Surrogate-model predictions

Compound  System  Theory  Binding energy (positive if they attract) (As_Hf(+1) + Se_O(+6) → As_Hf–Se_O(+7)) [eV]
ferroelectric orthorhombic HfO2  nearest-neighbor Se_O–As_Hf pair  ML-predicted DFT-HSE06  -0.12